# A fitted model's guesses for known or invented materials (not calculations)

When YSc$_{2}$Ga$_{4}$Ge$_{2}$Ru$_{6}$ [Imm2] is calculated with ML-r2SCAN, the bulk resistivity at room temperature is 57 micro-ohm cm.

When V$_{3}$TiNbBeB$_{9}$ [P3m1] is calculated with ML-r2SCAN, the bulk resistivity at room temperature is 11.1 micro-ohm cm.